All values below are estimates from a machine-learned model of what the named method would give, not calculations or measurements. Some random noise has been added.

As for a single N vacancy with the Sr_Si substitutional defect as its nearest neighbour in β-Si3N4, the neutral binding energy (referenced to the two isolated neutral defects, positive if pairing is favoured) with ML-HSE06 comes out at 7.1 eV.
In the case of the W(110)-on-ZrN(001) (rock salt structure) interface carrying C at a dose of 7.2e14 cm^-2 (remark: this method has passed no lab check, and failed one on pairs that react), the relaxed work of separation (impurity left on the energetically preferred surface) from ML-r2SCAN+rVV10 is 3.55 J/m².
For a defect pair in SiGe with the Al_i defect next to substitutional Cr on the Si site, we find the ML-HSE06 association energy (energy released on pairing, with all species neutral) to be about 2.23 eV.
If ML-r2SCAN is used for interstitial Nb at the interface of Ge(001) with an overlayer of amorphous Zr0.8Sc0.2O1.9 (remark: an idealized interface; a learned potential made the glass), the resulting bulk-to-interface segregation energy is -3.94 eV.
The ML-r2SCAN interfacial work of separation for TiN(001) deposited over H at a dose of 8.0e14 cm^-2 on ReB2(11-20) (rhenium diboride structure) (remark: not checked against measurements) is 0.95 J/m2.
ML-HSE06 predicts the defect-defect binding energy for a defect pair in fluorite CaF2 with the B_i defect next to the Pd interstitial (remark: all defects neutral) to be 3.32 eV.
The ML-HSE06 number for the pairwise binding energy of a complex of the Te-on-Se substitution and the F interstitial at nearest-neighbour separation in bulk 2H-WSe2 (remark: all defects neutral) is about 0.7 eV.
System: one O atom in an interstitial position at the junction of Nb (bcc) and Si(001) (remark: an idealized interface); functional: ML-r2SCAN; segregation energy (final minus initial energy as the dopant leaves the semiconductor interior for the best interface site): -0.3 eV.
Applied to Al on a host lattice site and Sb substituting for Ge in adjacent positions in the germanium lattice, ML-HSE06 gives the defect-pair binding energy (all species neutral, positive for attraction) as 1.4 eV.
Modelling rock salt-type NbN(110) covered first with O at an areal density of 9.7 nm^-2 and then with W(110) (remark: not checked against measurements) with ML-r2SCAN, one finds that the work of separation is 0.9 J/m2.
Within the ML-HSE06 approximation, the capture energy (drop in energy on adding one neutral interstitial to the neutral cluster) for the complex formed when a single Ag interstitial joins a complex of one vacancy and one N on adjoining lattice sites in Si takes the value about 4.4 eV.
For the dopant segregation energy for a single vanadium interstitial at the buried interface of Ti2Pd-covered Ge(111) (remark: an idealized interface), the ML-r2SCAN value is -3.0 eV.
ML-HSE06 | a pair of adjacent defects in rutile TiO2 comprising substitutional W on the Ti site and H occupying one O site | neutral complex binding energy | -0.3 eV
ML-r2SCAN+rVV10 predicts the relaxed separation energy per unit area for Cr(110) on rock salt-type VN(110) with O impurities at 1.1e15 cm⁻² trapped beneath the film (remark: this method has passed no lab check, and failed one on pairs that react) to be 1.7 J/m².
Density functional theory with ML-HSE06 puts the complex binding energy (sum of the two neutral formation energies minus that of the neutral pair) for one Bi atom in place of a host Zn atom as a nearest neighbour of a single Zn vacancy in zinc-blende ZnS at about 4.00 eV.
If ML-r2SCAN is used for an interstitial N atom in the interfacial region of Gd5Si3 (relaxed from COD 1533596)/Si(111) (remark: an idealized interface), the resulting segregation energy (final minus initial energy as the dopant leaves the semiconductor interior for the best interface site) is -3.9 eV.
